# Values estimated by a neural network for materials that may not exist (not calculations)

## Hg0.1875Zn0.3125Mg0.5S/Ge on AlAs0.875Sb0.125(110)
ML-HSE06 + SOC results
remark: this method failed a lab check
ΔEc (Ge relative to Hg₀.₁₈₇₅Zn₀.₃₁₂₅Mg₀.₅S): 0.01 eV

## interface of SiGe (68.75% Ge) with Hg₀.₁₂₅Zn₀.₅Cd₀.₃₇₅S on a (110) AlAs₀.₃₁₂₅P₀.₆₈₇₅ substrate
ML-HSE06 + SOC results
remark: this method failed a lab check
ΔEc (Hg₀.₁₂₅Zn₀.₅Cd₀.₃₇₅S relative to Si₀.₃₁₂₅Ge₀.₆₈₇₅): -0.32 eV

## interface of AlAsSb (87.5% Sb) with In₀.₅₆₂₅Al₀.₄₃₇₅As₀.₁₈₇₅Sb₀.₈₁₂₅ on a (001) InP substrate
ML-HSE06 + SOC results
remark: this method failed a lab check
ΔEc (In₀.₅₆₂₅Al₀.₄₃₇₅As₀.₁₈₇₅Sb₀.₈₁₂₅ relative to AlAs₀.₁₂₅Sb₀.₈₇₅): -0.12 eV

## interface of SnGe (84.375% Ge) with GaAsSb (50% Sb) on a (001) In₀.₃₇₅Al₀.₆₂₅As substrate
ML-HSE06 + SOC results
remark: this method failed a lab check
ΔEc (GaAs₀.₅Sb₀.₅ relative to Sn₀.₁₅₆₂₅Ge₀.₈₄₃₇₅): 0.33 eV

## interface of InAs with CdMgSe (31.25% Cd) on a (110) GaSb substrate
ML-HSE06 + SOC results
remark: this method failed a lab check
ΔEc (Cd₀.₃₁₂₅Mg₀.₆₈₇₅Se relative to InAs): 0.90 eV

## interface of AlGaSb (25% Al) with InAsSb (18.75% Sb) on a (110) In₀.₇₅Al₀.₂₅As substrate
ML-HSE06 + SOC results
remark: this method failed a lab check
ΔEc (InAs₀.₈₁₂₅Sb₀.₁₈₇₅ relative to Al₀.₂₅Ga₀.₇₅Sb): -0.93 eV

## interface of In₀.₃₇₅Al₀.₅₆₂₅Ga₀.₀₆₂₅As with Zn₀.₅₆₂₅Cd₀.₃₁₂₅Mg₀.₁₂₅Se on a (001) GaSb substrate
ML-HSE06 + SOC results
remark: this method failed a lab check
ΔEc (Zn₀.₅₆₂₅Cd₀.₃₁₂₅Mg₀.₁₂₅Se relative to In₀.₃₇₅Al₀.₅₆₂₅Ga₀.₀₆₂₅As): -0.08 eV

## GaN/Al0.75In0.25As on GaN(10−10)
ML-HSE06 + SOC results
remark: this method failed a lab check
ΔEc (Al₀.₇₅In₀.₂₅As relative to GaN): 0.05 eV

## In0.625Al0.1875Ga0.1875As/AlAs0.5Sb0.5 on InP(001)
ML-HSE06 + SOC results
remark: this method failed a lab check
ΔEc (AlAs₀.₅Sb₀.₅ relative to In₀.₆₂₅Al₀.₁₈₇₅Ga₀.₁₈₇₅As): 0.76 eV

## interface of SiGe (6.25% Ge) with Ge on a (001) Si₀.₇₈₁₂₅Ge₀.₂₁₈₇₅ substrate
ML-HSE06 + SOC results
remark: this method failed a lab check
ΔEc (Ge relative to Si₀.₉₃₇₅Ge₀.₀₆₂₅): 0.48 eV

## In0.1875Ga0.8125N/In0.25Al0.3125Ga0.4375N on GaN(10−10)
ML-HSE06 + SOC results
remark: this method failed a lab check
ΔEc (In₀.₂₅Al₀.₃₁₂₅Ga₀.₄₃₇₅N relative to In₀.₁₈₇₅Ga₀.₈₁₂₅N): 0.20 eV

## interface of SiGe (3.125% Ge) with SiGe (25% Ge) on a (110) Ge substrate
ML-HSE06 + SOC results
remark: this method failed a lab check
ΔEc (Si₀.₇₅Ge₀.₂₅ relative to Si₀.₉₆₈₇₅Ge₀.₀₃₁₂₅): 0.14 eV

## interface of AlGaSb (68.75% Al) with Al₀.₇₅Ga₀.₂₅P₀.₃₁₂₅Sb₀.₆₈₇₅ on a (001) In₀.₄₃₇₅Ga₀.₅₆₂₅Sb substrate
ML-HSE06 + SOC results
remark: this method failed a lab check
ΔEc (Al₀.₇₅Ga₀.₂₅P₀.₃₁₂₅Sb₀.₆₈₇₅ relative to Al₀.₆₈₇₅Ga₀.₃₁₂₅Sb): -0.41 eV

## interface of InGaSb (50% In) with Zn₀.₆₂₅Mg₀.₃₇₅Se₀.₂₅Te₀.₇₅ on a (001) In₀.₃₇₅Al₀.₆₂₅As substrate
ML-HSE06 + SOC results
remark: this method failed a lab check
ΔEc (Zn₀.₆₂₅Mg₀.₃₇₅Se₀.₂₅Te₀.₇₅ relative to In₀.₅Ga₀.₅Sb): 0.54 eV

## interface of InGaAs (75% In) with In₀.₁₈₇₅Al₀.₈₁₂₅As₀.₅₆₂₅Sb₀.₄₃₇₅ on a (110) In₀.₃₇₅Al₀.₆₂₅Sb substrate
ML-HSE06 + SOC results
remark: this method failed a lab check
ΔEc (In₀.₁₈₇₅Al₀.₈₁₂₅As₀.₅₆₂₅Sb₀.₄₃₇₅ relative to In₀.₇₅Ga₀.₂₅As): 1.14 eV

## interface of InAsSb (25% Sb) with In₀.₁₈₇₅Al₀.₂₅Ga₀.₅₆₂₅As₀.₂₅Sb₀.₇₅ on a (001) InP substrate
ML-HSE06 + SOC results
remark: this method failed a lab check
ΔEc (In₀.₁₈₇₅Al₀.₂₅Ga₀.₅₆₂₅As₀.₂₅Sb₀.₇₅ relative to InAs₀.₇₅Sb₀.₂₅): 0.91 eV

## Zn0.5625Cd0.4375Se/In0.1875Ga0.8125As0.6875Sb0.3125 on GaAs0.5625Sb0.4375(110)
ML-HSE06 + SOC results
remark: this method failed a lab check
ΔEc (In₀.₁₈₇₅Ga₀.₈₁₂₅As₀.₆₈₇₅Sb₀.₃₁₂₅ relative to Zn₀.₅₆₂₅Cd₀.₄₃₇₅Se): 0.04 eV

## interface of GaAsSb (93.75% Sb) with Al₀.₈₁₂₅Ga₀.₁₈₇₅As₀.₅Sb₀.₅ on a (001) AlAs₀.₇₅Sb₀.₂₅ substrate
ML-HSE06 + SOC results
remark: this method failed a lab check
ΔEc (Al₀.₈₁₂₅Ga₀.₁₈₇₅As₀.₅Sb₀.₅ relative to GaAs₀.₀₆₂₅Sb₀.₉₃₇₅): 0.00 eV

## interface of InGaAs (43.75% In) with GaPSb (50% Sb) on a (001) GaAs substrate
ML-HSE06 + SOC results
remark: this method failed a lab check
ΔEc (GaP₀.₅Sb₀.₅ relative to In₀.₄₃₇₅Ga₀.₅₆₂₅As): 0.68 eV

## interface of InAlN (31.25% In) with GaN on a (0001) In₀.₁Ga₀.₉N substrate
ML-HSE06 + SOC results
remark: this method failed a lab check
ΔEc (GaN relative to In₀.₃₁₂₅Al₀.₆₈₇₅N): 0.12 eV

## In0.3125Ga0.6875Sb/Al0.1875Ga0.8125Sb on InP(001)
ML-HSE06 + SOC results
remark: this method failed a lab check
ΔEc (Al₀.₁₈₇₅Ga₀.₈₁₂₅Sb relative to In₀.₃₁₂₅Ga₀.₆₈₇₅Sb): 0.22 eV

## interface of MgSSe (50% Se) with Hg₀.₃₁₂₅Zn₀.₆₈₇₅S₀.₉₃₇₅Se₀.₀₆₂₅ on a (110) Hg₀.₃₁₂₅Zn₀.₆₈₇₅S₀.₉₃₇₅Se₀.₀₆₂₅ substrate
ML-HSE06 + SOC results
remark: this method failed a lab check
ΔEc (Hg₀.₃₁₂₅Zn₀.₆₈₇₅S₀.₉₃₇₅Se₀.₀₆₂₅ relative to MgS₀.₅Se₀.₅): -1.05 eV

## InAs0.1875P0.8125/In0.8125Ga0.1875As on AlAs0.125Sb0.875(110)
ML-HSE06 + SOC results
remark: this method failed a lab check
ΔEc (In₀.₈₁₂₅Ga₀.₁₈₇₅As relative to InAs₀.₁₈₇₅P₀.₈₁₂₅): -0.28 eV

## interface of In₀.₆₂₅Ga₀.₃₇₅As₀.₃₇₅P₀.₆₂₅ with HgZnS (56.25% Hg) on a (001) GaAs substrate
ML-HSE06 + SOC results
remark: this method failed a lab check
ΔEc (Hg₀.₅₆₂₅Zn₀.₄₃₇₅S relative to In₀.₆₂₅Ga₀.₃₇₅As₀.₃₇₅P₀.₆₂₅): -0.65 eV